Formula  Space group  Theory  Result
GaFeNb  Pnma, No. 62  ML-r²SCAN  intrinsic resistivity at 300 K 73 μΩ·cm
Al2CaO4(112) surface  Pnma, No. 62  ML-r²SCAN  surface energy γ 1.62 J m⁻²
Zr3V2TeWC3  I4/mmm, No. 139  ML-r²SCAN  formation energy -0.66 eV per atom
AlLaCa3BaTe7  Ama2, No. 40  ML-r2SCAN and r2SCAN+rVV10  total (electronic + ionic) dielectric constant 13.5